Approximate values: calculated results with some random noise added.

Within the approximate hybrid DFT (HSE06) approximation, the metastable transition level below conduction band (-3/-4) for the vacancy–silicon complex (V_Zr–Si_Hf) in ordered Hf₀.₅Zr₀.₅O₂ (#7, an ordered alloy) (remark: Si_Hf–v_Zr(-4) may not be converged; Si_Hf–v_Zr can rearrange into a lower defect) takes the value about 4.32 eV.
The approximate r2SCAN+rVV10 with HSE06 band edges number for the hole barrier from the lower sheet into the upper of the 2D heterostructure PtSTe/PtS₂ (remark: this method failed a lab check: barrier for holes) is about -2.1 eV.
Approximate DFT (r2SCAN) predicts the energy relative to the main interface site (in place of Ge, in the second atomic layer of Si0.75Ge0.25) for an interfacial Be_Ge or Be_Si defect in the Si₀.₇₅Ge₀.₂₅/Si(110) heterostructure (1.19×10¹⁴ per cm²) (remark: the alloy is an ordered stand-in) to be 0.00 eV.
The approximate DFT (r2SCAN) prediction for the energy relative to the main interface site (in place of Ge, in the sixth atomic layer of Ge) of B in place of Ge or Si at the interface of Si0.5Ge0.5 on Ge(001) (1.55×10¹⁴ per cm²) (remark: the alloy is an ordered stand-in) is -0.01 eV.
Going by approximate PBE0, the binding energy (positive if they attract) (B_Si(-1) + B_Si(-1) → B_Si–B_Si(-2)) for the boron–boron complex (B_Si–B_Si) in low quartz (SiO₂) should be -1.43 eV.
[approximate HSE06 + SOC] The hole barrier from the first layer into the second for the interface of In₀.₂₅Ga₀.₇₅As₀.₂₅Sb₀.₇₅ with InAs, pseudomorphic on GaSb(110) is about 0.4 eV.
The entry for Se_As at the Al₀.₅Ga₀.₅As/GaAs(001) interface (1.56×10¹⁴ per cm²) records the approximate DFT (r2SCAN) partition energy (inside Al0.5Ga0.5As less inside GaAs) as -0.08 eV.
In approximate PBE0, the transition level above valence band (0/-2) associated with the strontium–silicon complex (Sr_La–Si_La) in hexagonal La₂O₃ is 5.32 eV.
